formula; symmetry; functional; electron band mass [m₀]
RbKPdTeO5; C2/m; ML-r2SCAN; 2.9
Na10CaNi2Cl4O6; P1; ML-HSE06 with spin-orbit coupling where it matters, over all directions; 15.5
Ba₃O₈RaTe₄Zr₄; Pm; ML-r2SCAN; 0.67
Li₅NiO₄; Pmmn; ML-r2SCAN+U; 9.5
CdCu2Si2Te3S3; P31; ML-r2SCAN; 0.32
Ca₈Ge₅Sr₁₂Te₁₀; Cc; ML-r2SCAN+rVV10; 0.80
B₃Li₂NO₄; Cmc2₁; ML-r2SCAN; 0.74
Bi₂PtRuZr₂; I-42d; ML-r2SCAN; 0.209